Estimates from a network trained on simulations for real and hypothetical materials (not simulated directly).

With ML-HSE, we obtain for an O vacancy defect in GeO₄Zn₂ (P3̄m1) (remark: further charges may be stable) a (1+/0) CTL above the VBM of 2.2 eV.
With ML-r2SCAN with HSE06 band edges, we obtain for Ag on Zn's site in ZnS (P63mc) (remark: further charges may be stable) a (1+/0) CTL above the VBM of 0.3 eV.